Machine-learning estimates, not calculations

According to estimated r²SCAN+rVV10, ScB12(110)/TaN(11-20) (P-6m2) has a work of separation of 4.1 J/m². According to estimated r²SCAN+rVV10, Fddd Sc2Te3(001) on P4/nmm AgLaOS(102) has a work of separation of 0.8 J/m². According to estimated r²SCAN+rVV10, Pd4Se(001)/SrN2O6(100) (remark: this method failed a lab check: work of separation) has a work of separation of 0.6 J/m². According to estimated r²SCAN+rVV10, Fm-3m Au(100) on Pm-3m SrMg(100) has a work of separation of 3.1 J/m². According to estimated r²SCAN+rVV10, I41md NbAs(101) on F-43m GaN(110) (remark: this method failed a lab check: work of separation) has a work of separation of 1.8 J/m². According to estimated r²SCAN+rVV10, a film of Ba(110) on B2O3(01−11) (remark: this method failed a lab check: a work of adhesion's change between two substrates) has a work of separation of 0.7 J/m². At the estimated r²SCAN+rVV10 level, R-3m KDyS2(0001) on R-3m Ba2PCl(0001) shows a work of separation of 0.1 J/m². At the estimated r²SCAN+rVV10 level, P-3m1 SnS2(0001) on Pnma MoO3(100) shows a work of separation of 0.2 J/m². According to estimated r²SCAN+rVV10, Nb2B3(010)/KN3(100) (remark: this method failed a lab check: work of separation) has a work of separation of 1.2 J/m². According to estimated r²SCAN+rVV10, P6/mmm LaZn5(0001) on Fm-3m Ag(100) has a work of separation of 2.3 J/m². According to estimated r²SCAN+rVV10, TiB(001)/Cd(0001) has a work of separation of 2.1 J/m². According to estimated r²SCAN+rVV10, P-3m1 Ta2C(01-11) on I4/mmm TiH2(112) has a work of separation of 3 J/m². According to estimated r²SCAN+rVV10, a film of Rh(111) on B-terminated NbB2(0001) (remark: this method has passed no lab check, and failed one on pairs that react) has a work of separation of 5 J/m². At the estimated r²SCAN+rVV10 level, Zr5Si3(10-10)/Pd(111) shows a work of separation of 4.9 J/m². According to estimated r²SCAN+rVV10, P212121 ZnO2H2(101) on P2/c ScTaO4(010) has a work of separation of 1 J/m². According to estimated r²SCAN+rVV10, Ti8C5(01-12)/TaN(11-20) (P-62m) has a work of separation of 3 J/m². At the estimated r²SCAN+rVV10 level, NaI(100)/Gd2Ti2O7(100) shows a work of separation of 0.4 J/m². According to estimated r²SCAN+rVV10, I4/mmm TaNi2(110) on Pmn21 Ag3PSe4(010) (remark: this method failed a lab check: work of separation) has a work of separation of 2 J/m². According to estimated r²SCAN+rVV10, Ni3Si(111)/W5Si3(110) has a work of separation of 4.4 J/m². At the estimated r²SCAN+rVV10 level, LaVO4(001)/KYS2(0001) shows a work of separation of 0.4 J/m². According to estimated r²SCAN+rVV10, hexagonal CuAlO2(10-10)/ZnSe(100) has a work of separation of 0.6 J/m². At the estimated r²SCAN+rVV10 level, hexagonal C(0001)/ScB2(11-20) shows a work of separation of 0.7 J/m². At the estimated r²SCAN+rVV10 level, MoGe2(101)/TiO2(101) (I41/amd) (remark: this method failed a lab check: work of separation) shows a work of separation of 0.9 J/m². According to estimated r²SCAN+rVV10, PtGe2(101)/Mo2GaC(10-10) has a work of separation of 2 J/m². According to estimated r²SCAN+rVV10, Pm-3m Sc3InN(110) on Pnma LaCrO3(100) (remark: this method failed a lab check: work of separation) has a work of separation of 2.6 J/m². At the estimated r²SCAN+rVV10 level, TmAu(110)/Sr2Nb2O7(010) (remark: this method failed a lab check: work of separation) shows a work of separation of 1.5 J/m². According to estimated r²SCAN+rVV10, Er(0001)/TmTl(111) has a work of separation of 2.4 J/m². At the estimated r²SCAN+rVV10 level, Im-3m K(100) on Fm-3m Pt(100) shows a work of separation of 2 J/m². At the estimated r²SCAN+rVV10 level, Sn(100)/YbHg(110) shows a work of separation of 1.7 J/m². According to estimated r²SCAN+rVV10, InP(110)/LaScO3(001) has a work of separation of 1.3 J/m². At the estimated r²SCAN+rVV10 level, Fm-3m ThN(100) on P63/mcm Ti5Si3(10-10) shows a work of separation of 3 J/m². At the estimated r²SCAN+rVV10 level, YZn(110)/BaSiF6(10-10) (remark: this method failed a lab check: work of separation) shows a work of separation of 0.5 J/m².